Estimated by a model fitted to DFT

We ran ML-r²SCAN+rVV10 on cubic LuRh2(100) grown on cubic NdTe(100) and found that its work of separation is 2.17 J/m².
When orthorhombic Ni2Si(101) grown on cubic VN(100) is calculated with ML-r²SCAN+rVV10, the work of separation is 2.13 J/m².
When cubic RhSi(100) grown on tetragonal AgTcO4(101) is calculated with ML-r²SCAN+rVV10 (remark: this method failed a lab check: work of separation), the work of separation is 1.27 J/m².
We ran ML-r²SCAN+rVV10 on Cmcm BaPd(010) on Pmmn Cu3Sn(001) and found that its work of separation is 1.24 J/m².
We ran ML-r²SCAN+rVV10 on trigonal Sb2Te(0001) grown on cubic BAs(111)B (remark: this method failed a lab check: work of separation) and found that its work of separation is 0.51 J/m².
When cubic Cs(110) grown on TiO2(110) [P42/mnm] is calculated with ML-r²SCAN+rVV10 (remark: this method failed a lab check: work of separation), the work of separation is 1.05 J/m².
When cubic ScRh3(100) grown on cubic SrTl(100) is calculated with ML-r²SCAN+rVV10, the work of separation is 3.47 J/m².
We ran ML-r²SCAN+rVV10 on rhombohedral HgIn(10-14) grown on cubic LaPd3(100) and found that its work of separation is 2.78 J/m².